Estimates for ideal, clean interfaces

Q: What does ML-predicted r2SCAN+rVV10 give for CoAl(110)/CoSi2(110) (remark: this method has passed no lab check, and failed one on pairs that react)?
A: The work of separation (WoS) is 3.8 J/m^2.